largely disordered CaMg on amorphous Al2O3 with 2 O/nm² between them / ML-r2SCAN (remark: a learned potential made the glass; this method failed a lab check) / effective gate work function φ_m,eff 3.13 eV